# ML estimates for real and hypothetical materials

ML-r2SCAN predicts that Au1 Mg1 O3 Y1 (Cm) (at T = 300 K) has a C_V of 2.3 MJ/(m³ K).
ML-r2SCAN gives Ca2 Mg1 O8 Sb2 (P21/c) (at T = 300 K) a C_V of 2.4 MJ/(m³ K).
ML-r2SCAN gives SrBiAlTiO6 (R3) (at 300 K) a C_V of 2.8 MJ/(m³ K).
ML-r2SCAN+rVV10 gives Cu1 Ge1 La3 Te7 (P63) (at T = 300 K) a C_V of 1.3 MJ/(m³ K).
ML-r2SCAN+U predicts that CaZnHg2F8 (Cmmm) (at 300 K) has a C_V of 2.5 MJ/(m³ K).
ML-r2SCAN gives F1 Nb1 O3 Rb2 (I4mm) (at T = 300 K) a C_V of 2.0 MJ/(m³ K).
ML-r2SCAN predicts that Ba3 Er1 O6 Rh1 (R-3c) (at T = 300 K) has a C_V of 2.2 MJ/(m³ K).
ML-r2SCAN gives Be3 Hg3 S2 Te4 (Pn-3) (at T = 300 K) a C_V of 1.5 MJ/(m³ K).
ML-r2SCAN+rVV10 gives Cd1 I6 K1 Rb1 Sr1 (P63mc) (at T = 300 K) a C_V of 1.0 MJ/(m³ K).
ML-r2SCAN+U gives Co1 Nb1 O4 (C2/m) (at T = 300 K) a C_V of 2.5 MJ/(m³ K).
ML-r2SCAN gives InAl(BO3)2 (R-3) (at 300 K) a C_V of 2.7 MJ/(m³ K).
ML-r2SCAN gives Ag2 Co1 S4 Si1 (Pc) (at T = 300 K) a C_V of 1.8 MJ/(m³ K).
ML-r2SCAN predicts that C9H10HoNO9 (P-1) (at T = 300 K) has a C_V of 1.9 MJ/(m³ K).
ML-r2SCAN+U predicts that B6 Mn4 O12 Po1 (I-43m) (at T = 300 K) has a C_V of 2.3 MJ/(m³ K).
ML-r2SCAN gives C2 In2 O7 (C2/c) (at T = 300 K) a C_V of 2.3 MJ/(m³ K).
ML-r2SCAN gives Zr3GeO8 (I-42m) (at 300 K) a C_V of 2.8 MJ/(m³ K).